Predictions of a model fitted to DFT (not calculations).

| crystal | functional | remark | result |
|---|---|---|---|
| melt-quenched amorphous Ti₁₉.₈Si₁₄.₄O₆₀.₅N₅.₃ | ML-r2SCAN | a learned potential made the glass | estimated E_gap (incl. tail states) 2.48 eV |
| melt-quenched amorphous silicon-tellurium (29 at.% Si and 71 at.% Te) | ML-r²SCAN+D3 | a learned potential made the glass | estimated E_g excluding tail states 1.33 eV |
| melt-quenched amorphous Al₂₃.₆Si₉.₉La₄.₆O₆₂ | ML-r2SCAN | a learned potential made the glass | estimated E_gap (incl. tail states) 4.25 eV |
| melt-quenched amorphous gallium-germanium-selenium (34 at.% Ga, 6 at.% Ge and 60 at.% Se) | ML-HSE06 | a learned potential made the glass | estimated E_g excluding tail states 2.45 eV |
| melt-quenched amorphous Si₂₂.₂Al₁₀.₆Sc₃.₆O₅₉.₁N₄.₄ | ML-r2SCAN | a learned potential made the glass | estimated E_gap (incl. tail states) 3.77 eV |
| melt-quenched amorphous antimony-tellurium-selenium (16 at.% Sb, 7 at.% Te and 77 at.% Se) | ML-r²SCAN+D3 | a learned potential made the glass | estimated E_g excluding tail states 1.10 eV |
| melt-quenched amorphous Si₂₁.₈Sc₉.₆Ta₄.₁Al₁.₅O₄₈.₆N₁₄.₅ | ML-HSE06 | a learned potential made the glass | estimated E_gap (incl. tail states) 4.19 eV |
| melt-quenched amorphous Si₂₁.₄Al₁₀.₇Y₃.₆O₆₄.₃ | ML-HSE06 | a learned potential made the glass | estimated E_gap (incl. tail states) 5.82 eV |
| melt-quenched amorphous Si₁₈.₈Mg₁₁.₃Ta₉O₄₀.₂N₂₀.₇ | ML-HSE06 | a learned potential made the glass | estimated E_gap (incl. tail states) 3.71 eV |
| melt-quenched amorphous germanium-arsenic-antimony-sulfur (10 at.% Ge, 6 at.% As, 7 at.% Sb and 77 at.% S) | ML-HSE06 | a learned potential made the glass | estimated E_g excluding tail states 2.68 eV |
| amorphous Al53Sb44La3 oxide | ML-r2SCAN | a learned potential made the glass | estimated E_gap (incl. tail states) 2.97 eV |
| melt-quenched amorphous gallium-germanium-silicon-sulfur (14 at.% Ga, 31 at.% Ge, 22 at.% Si and 33 at.% S) | ML-r²SCAN+D3 | a learned potential made the glass | estimated E_g excluding tail states 1.56 eV |